Estimates, from a fitted model

Columns: ML-estimated volume per atom [Å³]; ML-estimated thermal conductivity [W/(cm K)]
Cs$_{5}$Fe$_{3}$F$_{14}$: 19.02 0.0152
CsY$_{2}$Ag$_{3}$S$_{5}$: 23.7 0.0068
SrAg$_{2}$P$_{2}$: 20.3 0.083
Yb2InSi2: 21.3 0.143
TbV$_{4}$HO$_{12}$: 13.00 0.0258
DyRh3B4O12: 9.99 0.061
AgHS2BrF19: 14.06 0.0074
RbSbC4S4N4: 20.7 0.0146
Nd$_{3}$TmFeS$_{7}$ [#173]: 21.8 0.0101
Nd$_{4}$Te$_{3}$N$_{2}$: 26.9 0.0210
Cu3ErSb2S4: 20.3 0.0185
Na2MgB4H16: 9.46 0.0341
RbTbSiS4: 25.6 0.0116
KV$_{3}$: 22.1 0.134
Ba3Lu2Sr2PtO10 [C2/m]: 15.70 0.0161
K$_{3}$H$_{11}$: 14.39 0.0426
TlTe$_{2}$P$_{3}$O$_{12}$ [#2]: 14.31 0.0161
Ba$_{2}$MnSi$_{2}$FO$_{7}$: 14.57 0.0185
Y$_{4}$FeGe$_{12}$: 19.23 0.099
SrBaGe: 36.1 0.0079
Rb$_{2}$TcNCl$_{5}$O$_{2}$: 25.1 0.0065
BaGeO2 [Cmce]: 18.57 0.0205
Ti0.98Ca0.02: 17.91 0.190
SrGa$_{2}$S$_{4}$: 23.6 0.0210
Mn2Bi2O7: 11.92 0.0210
LiNb$_{3}$Se$_{2}$O$_{12}$: 13.45 0.0164
MnSiAg$_{2}$Se$_{4}$: 24.2 0.00422
CaSn$_{2}$AgF$_{2}$: 20.0 0.188
Lu$_{8}$Li$_{5}$IrC$_{3}$O$_{30}$: 12.19 0.0284
MnTeO$_{4}$: 12.21 0.062
YAsPt: 19.89 0.089
Cl$_{3}$FeH$_{4}$KO$_{2}$ [#54]: 15.25 0.0128